crystal & theory & remark & Young's modulus [GPa] \\
\hline
amorphous Fe68Co17Al9Zr6 & ML-DFT-r2SCAN & a learned potential made the glass; the modulus is about 15% above a fully relaxed glass's & 141 \\